At the ML-r2SCAN+rVV10 level, the CrB(010)/ThRh₃(110) interface (remark: this method failed a lab check) shows a work of separation of 4.99 J m⁻². At the ML-DD-RSH-CAM level, a Va_O center in SrMg(CO₃)₂ in R-3c, no. 167 (remark: further charges may be stable) shows a (0/1−) charge transition level above the VBM of 7.88 eV. At the ML-r2SCAN+rVV10 level, C₉H₁₉Cl₂N₃O₅Mg in P-1, no. 2 shows a predicted energy gap of 4.19 eV. According to ML-r2SCAN+rVV10, melt-quenched amorphous B₆₃H₈N₂₃Ni₆ (ρ = 2.890 g/cm³) (remark: a learned potential made the glass) has a Young's modulus E of 469 GPa.